Surrogate-model predictions for materials that may not exist (not first-principles results):

[ML-r2SCAN meta-GGA] Ga2Pt4FeMg [P4/mmm]: maximum sphere-projected spin moment = 3.3 Bohr magnetons
[ML-r2SCAN meta-GGA] MnGa4Mg2Sn [P4/mmm]: maximum sphere-projected spin moment = 3.4 Bohr magnetons